Estimates, from a fitted model

ML-estimated band-gap energy [eV]:
CsErCdSe3 2.53
Cd2GdInTe5 [Cmc2_1, #36] 1.25
K2Dy2Ge2.55Pb0.45O10 3.81
Mo0.97Fe0.03S2 1.80
B4Ge 2.00
Al2Si0.96Ge0.04O5 8.88
Sr3O4 3.81
Ga0.79In0.21As0.28P0.72 2.02